None of the values below was calculated or measured; each is a machine-learned estimate of what the named method would yield. Some random noise has been added.

Modelling Ir(111) on MgWO4(010) (wolframite structure) with B impurities at 1.4e15 cm⁻² trapped beneath the film (remark: this method failed a lab check: a work of adhesion's change between two substrates) with estimated r2SCAN+rVV10, one finds that the work of adhesion (energy per area to part the interface into relaxed surfaces, leaving the impurity where the energy is lower) is 1.58 J/m².
For a substitutional W atom paired with the N_i defect at nearest-neighbour distance in germanium, the estimated HSE06 pair dissociation energy (energy needed to split the neutral pair into isolated neutral defects) is 2.6 eV.
The work of separation after relaxation that estimated r2SCAN assigns to an interface holding a sheet density of 2.7e14 C atoms per cm² between TiN(001) and Ta3N5(110) (pseudobrookite structure) (remark: not checked against measurements) is 0.56 J/m2.
What does estimated r2SCAN give for the segregation energy (minimum dopant energy over interface sites minus its energy within the semiconductor) of one Ta atom in an interstitial position at the interface of BaSi (relaxed from COD 2311051) on Ge(111) (remark: an idealized interface)? -3.5 eV.
In the estimated HSE06 description of the nearest-neighbour pair of one Fe atom in place of a host Sc atom and a vacant Sc site in bixbyite Sc2O3, the binding energy (energy released when two neutral defects form a neutral pair) is 1.7 eV.
For Co(0001) bonded to ZrO2(001) (tetragonal zirconia structure) with S at 3.9 atoms per nm² in between (remark: this method failed a lab check: a work of adhesion's change between two substrates), the work of separation (relaxed separated slabs minus the joined interface, per unit area, with the impurity on its preferred side) at the estimated r2SCAN+rVV10 level of theory is 0.3 J/m2.
Estimated HSE06 predicts the complex binding energy (sum of the two neutral formation energies minus that of the neutral pair) for the 1NN complex of P occupying one O site with one Ta atom in an interstitial position in SnO to be about 0.89 eV.
For the pair binding energy (neutral charge states, negative if unbound) for the nearest-neighbour configuration of Na on the Si sublattice and vanadium at an interstitial site in SiGe (F-43m), the estimated HSE06 value is 2.5 eV.
Using estimated HSE06, we find that the binding energy for the first-neighbour pair formed by P on a host lattice site and Mo at an interstitial site in Ge (remark: all defects neutral) is about 0.57 eV.
